Properties predicted by machine learning for materials that may not exist (not first-principles results)

When Ti11S2 (P-1, #2) is calculated with ML-r²SCAN, the shear elastic modulus is 57 GPa.
When the ZnSe0.875S0.125–Al0.25Ga0.75As0.9375P0.0625 heterointerface on a (001) InP substrate is calculated with ML-HSE06 + SOC (remark: this method failed a lab check), the valence band offset of the first layer with respect to the second layer is -0.78 eV.